Surrogate-model predictions

cubic carbon (space group Fd3̄m, no. 227), Sc_C-Hᵢ complex by ML-estimated HSE06 (remark: shallow levels aren't counted) -> transition level above valence band (0/-1) 4.6 eV
ferroelectric orthorhombic hafnium dioxide, Lu_Hf-Sc_Hf complex by ML-predicted HSE06 -> binding energy (positive if they attract) (between neutral defects) 0.83 eV
diamond cubic silicon (space group Fd3̄m, no. 227), Beᵢ-Crᵢ complex by ML-estimated HSE06 (remark: shallow levels aren't counted) -> transition level above valence band (+2/+1) 0.01 eV
cubic gallium(III) phosphide, O_P-Niᵢ complex by ML-estimated HSE06 -> binding energy (positive if they attract) (between neutral defects) 0.58 eV
tetragonal zirconium orthosilicate (space group I4₁/amd, no. 141), Ca_Zr-Fᵢ complex by ML-HSE06 -> binding energy (positive if they attract) (Ca_Zr(-2) + F_i(0) → Ca_Zr–F_i(-2)) 0.69 eV
4H-silicon carbide, V_Si-Kᵢ complex by estimated HSE06 (remark: shallow levels aren't counted) -> transition level above valence band (0/-1) 1.63 eV
corundum (aluminium oxide), Cuᵢ-Nᵢ complex by ML-HSE06 -> binding energy (positive if they attract) (Fermi level at the conduction band's bottom) 0.5 eV
wurtzite gallium(III) nitride (space group P6₃mc, no. 186), Be_Ga-Mo_Ga complex by estimated HSE06 -> binding energy (positive if they attract) (Fermi level at the valence band's top) 1 eV
B4 zinc(II) oxide, Clᵢ-Liᵢ complex by ML-HSE06 -> binding energy (positive if they attract) (Cl_i(+1) + Li_i(+1) → Cl_i–Li_i(+2)) -0.23 eV
monoclinic HZO (space group Pc, no. 7), Zn_Hf-Coᵢ complex, ordered arrangement of the alloy atoms by ML-HSE06 -> binding energy (positive if they attract) (Fermi level at the conduction band's bottom) 0.46 eV
zinc blende SiGe (space group F4̄3m, no. 216), Al_Si-Ba_Ge complex, ordered arrangement of the alloy atoms by estimated HSE06 -> binding energy (positive if they attract) (Al_Si(-1) + Ba_Ge(+1) → Al_Si–Ba_Ge(0)) 0.78 eV
zinc blende gallium(III) arsenide (space group F4̄3m, no. 216), V_Ga-mediated Cd_Ga diffusion, 4- charge state by ML-predicted HSE06 -> migration barrier 2.05 eV
monoclinic zirconium oxide (space group P2₁/c, no. 14), Li_Zr-S_O complex by estimated HSE06 -> binding energy (positive if they attract) (Li_Zr(-3) + S_O(0) → Li_Zr–S_O(-3)) 0.99 eV
diamond-cubic Ge (space group Fd-3m), Br on Ge's site next to S on Ge's site by ML-predicted HSE06 -> binding energy (positive if they attract) (between neutral defects) 0.99 eV
MgO (space group Fm-3m), vacancy of Mg next to interstitial K by ML-predicted HSE06 (remark: shallow levels aren't counted) -> transition level above valence band (0/-1) 0.76 eV
wurtzite aluminum nitride (space group P6₃mc, no. 186), Se_N-Se_N complex by surrogate HSE06 (remark: shallow levels aren't counted) -> transition level above valence band (+1/0) 4.99 eV